Surrogate-model predictions for materials that may not exist:

amorphous Zn0.6Lu0.4O0.73N0.31 on top of single-layer WSe2
functional: ML-r2SCAN with hybrid band edges
remark: a learned potential made the glass; this method failed a lab check
ΔEc (Zn0.6Lu0.4O0.73N0.31 relative to WSe2): 0.84 eV

CsNaF2 [P4/nmm]
functional: ML-r²SCAN
mh*: 4.2 mₑ